Values estimated by a neural network for materials that may not exist (not simulated directly).

- Na₆O₂₉Pt₂Si₈Ti₃ (P1̄, #2), point defect Ta_Ti: ML-DD-RSH-CAM (remark: further charges may be stable) E(+/0) - E_VBM 4.19 eV
- V6InIr (Pm-3): ML-DFT-r2SCAN B_0 195 GPa